# ML estimates for known or invented materials (not first-principles results)

With ML-r2SCAN and r2SCAN+rVV10, we obtain for Ba2Ag2HfSe5 [C2/m] a birefringence of 0.33.
Calculations on BeSeO₃·H₂O [P2₁2₁2₁, no. 19] with ML-HSE06, of the electrons alone, at long wavelengths yield a birefringence of 0.07.
With ML-r2SCAN and r2SCAN+rVV10, we obtain for Sr₃Mg₂Sc₂F₁₆ [Pbcn, no. 60] a birefringence of 0.01.
Calculations on SrVF₇ [P2₁/m, no. 11] with ML-hybrid DFT (HSE06) yield a birefringence of 0.03.
With ML-hybrid DFT (HSE06), we obtain for Cu3Zn(OH)6Br2 [R-3m] a birefringence of 0.05.
With ML-hybrid DFT (HSE06), we obtain for Mg₂SnWO₇ [P1̄, no. 2] a birefringence of 0.09.
Calculations on CaMgNiF6 [P-42m] with ML-hybrid DFT (HSE06) yield a birefringence of 0.02.
With ML-HSEsol, of the electrons alone, at long wavelengths, we obtain for Mg₃Zn₂₁Ga₁₆Sb₃₂ [Pnma, no. 62] a birefringence of 0.09.
Calculations on Nd₃MoO₇ [C222₁, no. 20] with ML-hybrid DFT (HSE06) yield a birefringence of 0.06.
Calculations on CrTiMoO6 [P42nm] with ML-r2SCAN, of the electrons alone, at long wavelengths yield a birefringence of 0.10.
Calculations on NaInPo₂ [I4̄2d, no. 122] with ML-r2SCAN, of the electrons alone, at long wavelengths yield a birefringence of 0.06.
Calculations on potassium ditelluride [Pbam, no. 55] with ML-hybrid DFT (HSE06) yield a birefringence of 0.62.
Calculations on CaGa2GeN4 [I-42m] with ML-DFT (r2SCAN) yield a birefringence of 0.06.
With ML-DFT (r2SCAN), we obtain for MgVSiO₄ [Imma, no. 74] a birefringence of 0.09.
With ML-hybrid DFT (HSE06), we obtain for Ba₃MgMn₂O₈ [P4mm, no. 99] a birefringence of 0.17.
Calculations on CsNa(ClO₄)₂ [R3̄m, no. 166] with ML-DFT (r2SCAN) yield a birefringence of 0.00.
Calculations on TeTiTaO6 [P42nm] with ML-r2SCAN+U and HSE06 yield a birefringence of 0.28.
Calculations on YSiTe3 [P-31m] with ML-r2SCAN and r2SCAN+rVV10 yield a birefringence of 0.49.
With ML-hybrid DFT (HSE06), we obtain for Ca6C2NF [Fm-3m] a birefringence of 0.00.
With ML-DFT (r2SCAN), we obtain for Ba₃ZnO₄ [P4/mmm, no. 123] a birefringence of 0.03.
With ML-r2SCAN+U, of the electrons alone, at long wavelengths, we obtain for Ni₆PdO₈ [Fm3̄m, no. 225] a birefringence of 0.01.
With ML-DFT (r2SCAN), we obtain for KNa₂AuO₂ [Pnnm, no. 58] a birefringence of 0.11.
Calculations on Al2InGaCu2S6 [P-1] with ML-hybrid DFT (HSE06) yield a birefringence of 0.12.
With ML-hybrid DFT (HSE06), we obtain for Li₆CoNi₂F₁₂ [R3m, no. 160] a birefringence of 0.01.